Machine-learning estimates for materials that may not exist (not simulated directly).

CuNiTeSeS₆ in P-1, triclinic by ML-r2SCAN+rVV10 -> estimated energy gap 0.0 eV
WMnPt₂ in P4/mmm, tetragonal by ML-r2SCAN -> resistivity ρ at 300 K 15 μΩ·cm
BeSnP2 in I-42d, P vacancy, in the growth that favours it most by ML-r2SCAN with HSE06 band edges (remark: further charges may be stable) -> formation energy with the Fermi level at midgap 1.6 eV
Zn₄Pt₃Cu in P4/nmm, tetragonal by ML-r2SCAN -> E_f -0.5 eV/atom